Surrogate-model predictions

At the ML-HSE06 level, the V_Ga-Li_i complex in α-GaN shows a binding energy with pair and constituents neutral of 3.62 eV.
According to ML-predicted HSE06, Si at an O site paired with an O_i interstitial in polar orthorhombic HfO2 has a binding energy for Si_O(-2) + O_i(-2) → Si_O–O_i(-4) of 0.25 eV.